Estimates, from a fitted model

For each compound: ML-estimated band gap energy [electron volts]; ML-estimated melting temperature T_m [K]; ML-estimated shear modulus [GPa]; ML-estimated Young's modulus [GPa]; ML-estimated heat of formation [eV/atom]
DyAs2Bi0.92Sb0.08O8: 3.67 1464 47 120 -2.02
SrBiTeHO4: 2.44 1071 23 58 -1.65
Li2SeS3: 2.21 672 17 42 -0.76
GdC5H6O7 [P-1]: 5.12 660 15 38 -1.13
Cs2.7K0.3Nd2I9: 3.31 935 6.5 17 -1.71
Ca2SbFeO6: 2.28 1947 90 210 -2.46
F1.9I0.1 [P6_3/mmc]: 4.54 146 4.8 12 -0.46
TlPS3Cu: 2.17 865 15 38 -0.40